ML estimates for materials that may not exist (not simulated directly):

With ML-r²SCAN+rVV10, we obtain for orthorhombic Cd3S2Se [Aea2, no. 41] a predicted volume deformation potential of the minimum direct band gap of -2.10 eV.

With ML-HSE06 + SOC, we obtain for the InGaAs (In fraction 0.5)–Al0.125Ga0.875As0.1875Sb0.8125 heterointerface, strained to AlP0.0625Sb0.9375 (001) a predicted band gap E_g of the second layer of 0.524 eV.

Calculations on orthorhombic Sc4ZrC5 [Immm, no. 71] with ML-r2SCAN yield an interband part of Im ε(ω) at a photon energy of 1 eV of 16.9.

Calculations on monoclinic MgYGaS4 [C2/m, no. 12] with ML-r²SCAN shifted to the HSE06 gap yield a photon energy at which the direct absorption coefficient reaches 1 μm⁻¹ of 2.88 eV.